Approximate values: calculated results with some random noise added.

For a Ca_{Ga}-Sn_{Ga} pair in GaN (gallium nitride), we find the approximate HSE06 pairing energy for E_F at the VBM (positive if bound) to be 0.2 eV.
[approximate HSE06] The pairing energy for E_F at the CBM (positive if bound) for an Au_{Si}-O_{i} pair in Si (silicon) is 0.43 eV.
Evaluating the pairing energy for F_{O}^{•} + F_{O}^{•} -> (F_{O}–F_{O})^{••} (positive if bound) for a F_{O}-F_{O} pair in rutile titanium dioxide (remark: sensitive to the host's soft mode) with approximate r2SCAN gives about 0.11 eV.
When a Ca_{Zr}-N_{O} pair in monoclinic zirconia (P21/c) (remark: Ca_Zr–N_O(+5) may not be converged; the host may rearrange around Ca_Zr(0)) is treated with approximate HSE06, the pairing energy for Ca_{Zr}^{×} + N_{O}^{•••••} -> (Ca_{Zr}–N_{O})^{•••••} (positive if bound) is about 1.36 eV.
Modelling a C_{Si}-N_{O} pair in α-quartz silica (P3221) (remark: C_Si–N_O(+2) has rearranged away from the named sites) with approximate PBE0, one finds that the pairing energy for C_{Si}^{•} + N_{O}^{•} -> (C_{Si}–N_{O})^{••} (positive if bound) is about 1.99 eV.
The pairing energy for C_{O}^{×} + C_{O}^{••} -> (C_{O}–C_{O})^{••} (positive if bound) obtained with approximate r2SCAN for a C_{O}-C_{O} pair in low quartz (silica) (remark: the host may rearrange around C_O–C_O(+2)) is 5.2 eV.
The approximate HSE06 data give the pairing energy for S_{As}^{•} + Se_{As}^{•} -> (S_{As}–Se_{As})^{••} (positive if bound) for a S_{As}-Se_{As} pair in GaAs (gallium arsenide) as about -0.5 eV.
With the approximate HSE06 functional, the pairing energy for C_{O}^{••••••} + W_{Hf}^{••} -> (C_{O}–W_{Hf})^{••••••••} (positive if bound) for a C_{O}-W_{Hf} pair in HfZrO4 (HZO) (Pc, alloy with ordered site occupancy) (remark: the host may rearrange around C_O–W_Hf(+8); C_O–W_Hf(+8) may not be converged; the host may rearrange around C_O(+6); C_O(+6) may not be converged) works out to about -0.7 eV.
Note that the approximate HSE06 pairing energy for E_F at the VBM (positive if bound) for a Cl_{C}-F_{i} pair in 4H-silicon carbide is 0.63 eV.
Density functional theory with approximate PBE0 puts the pairing energy for Lu_{Hf}′ + F_{i}′ -> (Lu_{Hf}–F_{i})′′ (positive if bound) for a Lu_{Hf}-F_{i} pair in m-hafnium oxide (remark: Lu_Hf–F_i can rearrange into a lower defect; F_i can rearrange into a lower defect) at 0.1 eV.
With the approximate HSE06 functional, the pairing energy for P_{C}^{•} + H_{i}^{•} -> (P_{C}–H_{i})^{••} (positive if bound) for a P_{C}-H_{i} pair in 4H-silicon carbide (P63mc) works out to about -0.22 eV.
Modelling an Y_{Zr}-Vac_{O} pair in HfZrO4 (HZO) (Pc, alloy with ordered site occupancy) with approximate r2SCAN, one finds that the pairing energy for Y_{Zr}′ + Vac_{O}^{×} -> (Y_{Zr}–Vac_{O})′ (positive if bound) is about -0.2 eV.
Evaluating the pairing energy for Mg_{B}^{•} + Vac_{B}^{×} -> (Mg_{B}–Vac_{B})^{•} (positive if bound) for Mg on B's site next to a vacancy of B in h-BN (P63/mmc) (remark: Mg_B–v_B(+1) can rearrange into a lower defect; Mg_B–v_B can rearrange into a lower defect; v_B can rearrange into a lower defect) with approximate PBE0 gives about 3.6 eV.
In the approximate r2SCAN description of a P_{Si}-Si_{N} pair in beta-silicon nitride (remark: some electrons of P_Si–Si_N(-4) may be the host's own; P_Si–Si_N(-4) may not be converged; P_Si–Si_N can rearrange into a lower defect; the host may rearrange around P_Si–Si_N(-4); some electrons of P_Si(-3) may be the host's own), the pairing energy for P_{Si}′′′ + Si_{N}′ -> (P_{Si}–Si_{N})′′′′ (positive if bound) is about 2.31 eV.
Within approximate HSE06, the pairing energy for Al_{Ge}^{×} + Hf_{Ge}^{×} -> (Al_{Ge}–Hf_{Ge})^{×} (positive if bound) for Al on Ge's site next to Hf on Ge's site in α-quartz GeO2 (P3121) comes to 0.16 eV.
According to approximate HSE06, the pairing energy for E_F at the CBM (positive if bound) for N on P's site next to a vacancy of Ga in zinc-blende GaP (F-43m) (remark: N_P–v_Ga can rearrange into a lower defect; v_Ga can rearrange into a lower defect) equals about 0.4 eV.
For a C_{Si}-O_{N} pair in β-silicon nitride (remark: C_Si–O_N(-7) can rearrange into a lower defect; the host may rearrange around C_Si–O_N(-7); C_Si–O_N(-7) may not be converged; some electrons of C_Si–O_N(-7) may be the host's own; C_Si(-4) can rearrange into a lower defect; some electrons of C_Si(-4) may be the host's own; C_Si(-4) may not be converged; the host may rearrange around O_N(-3); some electrons of O_N(-3) may be the host's own), the pairing energy for C_{Si}′′′′ + O_{N}′′′ -> (C_{Si}–O_{N})′′′′′′′ (positive if bound) at the approximate r2SCAN level of theory is about 0.53 eV.
For a system consisting of a F_{O}-Y_{Ti} pair in anatase titanium dioxide (I41/amd), the approximate r2SCAN pairing energy for F_{O}^{•} + Y_{Ti}′ -> (F_{O}–Y_{Ti})^{×} (positive if bound) is about 0.49 eV.
